Machine-learning estimates, not calculations

* monoclinic HfO2, Ag on Hf's site next to La on Hf's site: ML-estimated HSE06 energy gain upon Ag_Hf(0) + La_Hf(-1) → Ag_Hf–La_Hf(-1) 0.96 eV
* hexagonal BN, complex of a single O interstitial and Ga on the B sublattice at nearest-neighbour separation: ML-HSE06 complex binding energy, Ga_B(0) + O_i(+1) → Ga_B–O_i(+1) 0.69 eV
* β-Ga2O3 (space group C2/m), nearest-neighbour configuration of one Ta atom in place of a host Ga atom and Sr occupying one Ga site: ML-estimated HSE06 charge-conserving binding energy for Sr_Ga(-1) + Ta_Ga(0) → Sr_Ga–Ta_Ga(-1) 0.16 eV
* HfZrO4 (space group Pc), interstitial Na next to La occupying one Zr site, an ordered alloy: ML-HSE06 binding energy for all-neutral constituents 4.87 eV
* alpha-quartz GeO2 (space group P3121), nearest-neighbour configuration of a single Li atom replacing Ge and an extra Cr atom between lattice sites: surrogate HSE06 complex binding energy for total charge -2 3.76 eV
* bixbyite In2O3 (space group Ia-3), N_i defect adjacent to Ca on the In sublattice: estimated HSE06 equilibrium binding energy at mid-gap 1.41 eV
* alpha-quartz SiO2, interstitial F next to interstitial Na: surrogate HSE06 binding energy (positive if they attract) (F_i(-1) + Na_i(-1) → F_i–Na_i(-2)) -0.08 eV
* tetragonal SrTiO3, nearest-neighbor pair of an extra, interstitial H atom and Zr replacing a Sr atom: ML-estimated HSE06 complex binding energy, Zr_Sr(0) + H_i(+1) → Zr_Sr–H_i(+1) 0.26 eV
* monoclinic ZrO2, As_Zr-Ti_Zr pair: ML-predicted HSE06 binding energy for all-neutral constituents 0.24 eV
* bulk 2H-WSe2, Se on the W sublattice as a nearest neighbour of the C-on-Se substitution: ML-predicted HSE06 fixed-charge binding energy (q = -2) 0.05 eV
* wurtzite GaN (space group P63mc), 1NN complex of the Be-on-Ga substitution with a single Mn interstitial: surrogate HSE06 binding energy of the pair in charge state +1 2.06 eV
* diamond cubic Si (space group Fd-3m), titanium atom occupying a silicon site paired with interstitial nickel: surrogate HSE06 binding energy (positive if they attract) (Ti_Si(0) + Ni_i(0) → Ti_Si–Ni_i(0)) 0.15 eV
* cubic Sc2O3, single Hf atom replacing Sc and Zn at a site normally held by Sc side by side: surrogate HSE06 complex binding energy, Hf_Sc(-1) + Zn_Sc(-1) → Hf_Sc–Zn_Sc(-2) 0.39 eV
* 3C-SiC, Fe_i interstitial next to an extra, interstitial K atom: ML-HSE06 binding energy (positive if they attract) (Fe_i(+2) + K_i(+1) → Fe_i–K_i(+3)) -0.59 eV
* crystalline InGaZnO4, with Ga and Zn ordered in rows, first-neighbour pair formed by Al at a site normally held by Ga and one Ti atom in place of a host In atom: ML-HSE06 binding energy (positive if they attract) (Al_Ga(0) + Ti_In(+1) → Al_Ga–Ti_In(+1)) 0.01 eV
* θ-Al2O3, interstitial H directly beside a single Sb atom replacing Al: ML-estimated HSE06 reaction energy gain for Sb_Al(+1) + H_i(-1) → Sb_Al–H_i(0) 1.78 eV
* wurtzite AlN, nearest-neighbor pair of interstitial cobalt and hafnium at an aluminum site: surrogate HSE06 binding energy (positive if they attract) (Hf_Al(0) + Co_i(-1) → Hf_Al–Co_i(-1)) 1.33 eV
* cuprite Cu2O, nearest-neighbor pair of the O vacancy and substitutional C on the O sublattice: ML-predicted HSE06 energy gain upon C_O(0) + v_O(0) → C_O–v_O(0) 0.28 eV
* C-type Y2O3, Te_O-O_i pair: ML-predicted HSE06 binding energy of the pair in charge state -2 0.59 eV
* β-Si3N4, complex of As occupying one N site and a vacant N site at nearest-neighbour separation: surrogate HSE06 binding energy (positive if they attract) (As_N(0) + v_N(0) → As_N–v_N(0)) 1.21 eV
* hexagonal La2O3 (space group P-3m1), C_La-La_O complex: ML-HSE06 binding energy (positive if they attract) (C_La(+1) + La_O(+5) → C_La–La_O(+6)) 2.2 eV
* zinc blende SiGe (space group No. 216), F interstitial defect complexed with a vanadium interstitial defect, alloy with ordered site occupancy: surrogate DFT-HSE06 E_b for (F_i–vanadium_i)^{•} from F_i′ + vanadium_i^{••} (positive means attraction) 1.06 eV
* diamond (C), Al on C's site next to interstitial Cu: surrogate HSE06 pair binding energy at total charge 0 1.73 eV
* zinc-blende GaP, Cd on Ga's site next to Ti on Ga's site: ML-predicted HSE06 complex binding energy for total charge 0 0.47 eV